About these data: all values are estimated by a machine-learned model of the named method and are neither calculated nor measured. Some random noise has been added.

ML-r²SCAN puts the separation energy per unit area (after relaxation, impurity kept on the side that minimizes the energy) for the interface between Sn(100) and PdCoO2(01-12) containing 7.7 F atoms per square nanometre (remark: not checked against measurements) at 0.96 J/m^2.
For the pair binding energy (neutral pair from neutral constituents, isolated defects minus complex) for the Cr-Hf pair (Cr$_\text{i}$–Hf$_\text{i}$) in C-type O$_{3}$Sc$_{2}$, the ML-HSE value is 0.3 eV.
System: Fe on Si's site next to interstitial Pd in zinc-blende SiGe (F-43m, an ordered alloy); functional: ML-HSE; association energy for neutral pair from neutral constituents (energy cost of separating the pair): about 1.7 eV.
Within ML-HSE, the sequential binding energy (energy with which the preformed neutral cluster holds one further neutral interstitial) for an extra Cr atom between lattice sites added to a monovacancy with two N substituted in its first shell in diamond-cubic germanium comes to 3.63 eV.
